Machine-learning estimates, not calculations

compound; theory; remark; work of separation W_sep [J m-2]
Pnma HfSi(001)/P63/mmc Pt2B(0001) junction; ML-predicted r2SCAN+rVV10; -; 3.96
Pa-3 PdAs2(111)/P63mc CdSe(10-10) junction; ML-predicted r2SCAN+rVV10; this method failed a lab check: work of separation; 0.93
Pm-3m VIr3(111)/Fm-3m Na2Te(111) junction; ML-predicted r2SCAN+rVV10; this method failed a lab check: work of separation; 0.94
Ce(111) on BN(110) (zinc blende structure); ML-predicted r2SCAN+rVV10; this method failed its lab check; 1.96
P-3m1 Ag2F(10-10)/P42/mnm TiO2(101) junction; ML-predicted r2SCAN+rVV10; this method failed a lab check: work of separation; 1.23
Pm-3m HoHg(100)/Pbcn V2C(110) junction; ML-predicted r2SCAN+rVV10; -; 3.59
P-3m1 Ta2C(01-11)/F-43m BeTe(110) junction; ML-predicted r2SCAN+rVV10; this method failed a lab check: work of separation; 1.71
P63/mmc Hf(10-11) on Fm-3m LaSe(100); ML-predicted r2SCAN+rVV10; -; 1.71
Fm-3m Ni(110)/I4/mcm W5Si3(110) junction; ML-predicted r2SCAN+rVV10; -; 5.29
R32 Ni3S2(10-11)/P-43m Cu3NbSe4(100) junction; ML-predicted r2SCAN+rVV10; this method failed a lab check: work of separation; 1.15
Pbam Bi2Al4O9(010)/P4/nmm BiOF(001) junction; ML-predicted r2SCAN+rVV10; -; 0.21
P63/mmc NiAs(10-10)/P63/mmc Sr(0001) junction; ML-predicted r2SCAN+rVV10; -; 2.22
P63/mmc Sr(0001)/Pm-3n Nb3Au(100) junction; ML-predicted r2SCAN+rVV10; -; 2.17
Pb(111) on N-ended Ti3AlN(111) (antiperovskite structure); ML-predicted r2SCAN+rVV10; this method has passed no lab check, and failed one on pairs that react; 1.26
P63/mmc Re(0001) on I4/mmm La2O2Te(101); ML-predicted r2SCAN+rVV10; this method failed a lab check: work of separation; 0.81
Fd-3m LaNi2(110) on Ima2 Ca2Ga2O5(010); ML-predicted r2SCAN+rVV10; this method failed a lab check: work of separation; 2.11
Pnma PdSi(101) on Pmmn RuB2(001); ML-predicted r2SCAN+rVV10; -; 3.2
P-6m2 ZrTe(11-20) on Fm-3m PtIn2(111); ML-predicted r2SCAN+rVV10; -; 1.25
P63/mmc Ti2InN(0001)/I4/m Nb4N5(100) junction; ML-predicted r2SCAN+rVV10; -; 4.25
Pm-3m MgAu(111)/P63mc PbI2(0001) junction; ML-predicted r2SCAN+rVV10; this method failed a lab check: work of separation; 0.35
P42/mnm IrO2(110)/Fm-3m BaF2(110) junction; ML-predicted r2SCAN+rVV10; this method failed a lab check: work of separation; 1
P3221 SiO2(10-11) on Pnma SrZrO3(001); ML-predicted r2SCAN+rVV10; -; 2.38
Al(001) deposited on C(0001) (graphite structure); ML-predicted r2SCAN+rVV10; this method failed its lab check; 0.33
Fm-3m Ag(111) on Pca21 ZrO2(100); ML-predicted r2SCAN+rVV10; this method failed a lab check: work of separation; 0.7
P6/mmm SrPd5(0001) on Fd-3m YPt2(111); ML-predicted r2SCAN+rVV10; -; 4.74
P63/mmc Pr(0001)/P63/mcm Ti5Si3(0001) junction; ML-predicted r2SCAN+rVV10; -; 2.66
Fm-3m HfN(100) on I4/mmm OsAl2(110); ML-predicted r2SCAN+rVV10; this method failed a lab check: work of separation; 2.83
P63/mmc Er(0001) on Pm-3m LaPb3(111); ML-predicted r2SCAN+rVV10; -; 2.1
I4/mcm Nb5Ge3(110)/P6/mmm BaAg5(0001) junction; ML-predicted r2SCAN+rVV10; -; 2.38
Fm-3m Li2Se(111)/P63/mmc AgCoO2(0001) junction; ML-predicted r2SCAN+rVV10; -; 1.72
Fd-3m Fe3O4(100)/P63mc MoN(10-10) junction; ML-predicted r2SCAN+rVV10; -; 2.56
Pnma ZrPtGe(100) on Fm-3m Cu(100); ML-predicted r2SCAN+rVV10; -; 3.17